Machine-learning estimates, not calculations

Im-3m W(111) on Pm-3m Pd3Sn(111) by ML-estimated r²SCAN+rVV10 → work of separation 3.68 J/m2